ML-HSE06 hybrid DFT gives ZnMgCr4Se8 (F-43m) an electronic permittivity of 8.4.
ML-HSE06 hybrid DFT gives Sr₂HfSe₄ (#55) an electronic permittivity of 6.10.
ML-r2SCAN meta-GGA predicts that Zn₄B₆O₁₂Se (#217) has an electronic permittivity by r2SCAN of 3.35.
ML-HSE06 hybrid DFT predicts that YCuO2 (P21/m) has an electronic permittivity of 4.28.
ML-r2SCAN meta-GGA predicts that Ag₂CdGeTe₄ (#121) has an electronic permittivity by r2SCAN of 12.1.
ML-r2SCAN meta-GGA predicts that LiLuTeSe (#166) has an electronic permittivity by r2SCAN of 6.46.
ML-HSE06 hybrid DFT predicts that PaV(PO₄)₂ (#164) has an electronic permittivity of 3.49.
ML-r2SCAN meta-GGA gives KCd₁₆As₄P₁₁ (#166) an electronic permittivity of 13.8.
ML-r2SCAN meta-GGA gives Bi₂O₂(TeO₃) (#8) an electronic permittivity of 5.34.
ML-r2SCAN meta-GGA gives MgAl₂ThO₆ (#123) an electronic permittivity by r2SCAN of 4.10.
ML-HSE06 hybrid DFT predicts that LiFeO₂ (#141) has an electronic permittivity of 4.98.
ML-HSE06 hybrid DFT predicts that NaYIrO4 (P-1) has an electronic permittivity of 5.48.
ML-HSE06 hybrid DFT predicts that Na₂Hf₁₂O₂₅ (#1) has an electronic permittivity of 3.90.
ML-r2SCAN meta-GGA gives MgZnGe₂As₄ (#82) an electronic permittivity by r2SCAN of 11.7.
ML-HSE06 hybrid DFT predicts that MgFe₁₀NiAgF₃₆ (#82) has an electronic permittivity of 2.60.
ML-r2SCAN meta-GGA predicts that KLiLaNbO₅ (#129) has an electronic permittivity of 3.59.
ML-HSE06 hybrid DFT gives Na₂Ag₂ThS₄ (#12) an electronic permittivity of 5.16.
ML-HSE06 hybrid DFT predicts that AlNb₃O₆ (#182) has an electronic permittivity of 8.2.
ML-r2SCAN meta-GGA gives Ba2Sn2NP3 (Fmm2) an electronic permittivity by r2SCAN of 8.9.
ML-HSE06 hybrid DFT predicts that CoTa2O6 (P321) has an electronic permittivity of 4.94.
ML-r2SCAN meta-GGA gives SrTb₂Se₄ (#62) an electronic permittivity by r2SCAN of 6.27.
ML-r2SCAN meta-GGA gives YHfCoSi11As6 (Cc) an electronic permittivity of 18.2.
ML-r2SCAN meta-GGA gives ordered Hf₀.₂₅Ti₀.₇₅O₂ (#2) an electronic permittivity of 6.15.
ML-HSE06 hybrid DFT predicts that Cd3NpO6 (R-3) has an electronic permittivity of 4.28.